Machine-learning estimates, not calculations

crystal; functional; remark; result
4H SiC(11-20)/I41/a CaWO4(001); ML-r²SCAN+rVV10; -; work of separation per unit area 2.22 J/m²
La(001) on CaWO4(001) (scheelite structure); ML-r²SCAN+rVV10; this method failed a lab check: a work of adhesion's change between two substrates; interface separation energy 1.17 J/m²